Approximate values: calculated results with some random noise added.

The short answer is that the approximate r²SCAN+rVV10 with HSE06 band edges n-type Schottky barrier for AlInAs₂(100) [zincblende (110)] covered by Ta₂C(011̄1) (remark: this method failed a lab check: a barrier's change between two metals on one substrate) is 0.21 eV.
For a system consisting of the Y_Hf–Sn_Hf pair in baddeleyite-type HfO₂, the approximate hybrid DFT (HSE06) E_bind (isolated defects minus complex) for Sn_Hf⁻² + Y_Hf⁻¹ -> (Sn_Hf–Y_Hf)⁻³ is about -0.32 eV.
The approximate DFT (r2SCAN) value of the segregation energy at the most favourable site for Mo alloyed with I (T = 600 K) is about -2.01 eV.
The migration energy (E_m) for three-dimensional transport obtained with approximate hybrid DFT (HSE06) for B migration by the interstitial mechanism in ZnS (F-43m, zinc-blende, charge -1) is about 0.91 eV.
We consider NiTiO₃(0001) with a Na₂Te(111) overlayer, for which the approximate r²SCAN+rVV10 with HSE06 band edges VBM of Na₂Te relative to NiTiO₃ is about 0.43 eV.
Checked the approximate r²SCAN+rVV10 with HSE06 band edges VBM of V₂O₅ relative to HfO₂ for tetragonal HfO₂(101) with a V₂O₅(001) overlayer and got -1.4 eV.
Here the metastable (−1/−2) level's depth below the conduction band minimum for Al on Hf's site next to Mg on Hf's site in HfO2 (Pca21) (remark: the host may rearrange around Al_Hf–Mg_Hf(-1)) is given by approximate hybrid DFT (HSE06) as about 3.7 eV.
Method: approximate hybrid DFT (HSE06); property: migration barrier along [0 0 1]; structure: interstitial gallium (Gaᵢ) diffusion in rutile GeO₂ (P4₂/mnm, q=+3); value: about 0.35 eV.
For the Hf_Al–Be_Al pair in AlN, the (+1/0) level's depth below the conduction band minimum at the approximate hybrid DFT (HSE06) level of theory is about 4.7 eV.
